# Predictions of a model fitted to DFT for possibly hypothetical materials (not simulated directly)

Within ML-HSE06, the (001) surface of K2LiPO4 (#12) (from the bulk band edges) is found to have a valence band maximum below the vacuum level of 5.59 eV.
Within ML-r2SCAN+rVV10, the (011) surface of PdH2Mo4O14 (#14) (from the bulk band edges) is found to have a valence band maximum below the vacuum level of 7.40 eV.
The (231) surface of BaGa2GeTe5 (#46) (from the bulk band edges) was studied in ML-HSE06, where its valence band maximum below the vacuum level equals 5.28 eV.
The (100) surface of NaBr11 (#65) (from the bulk band edges) was studied in ML-r2SCAN+rVV10, where its valence band maximum below the vacuum level equals 6.52 eV.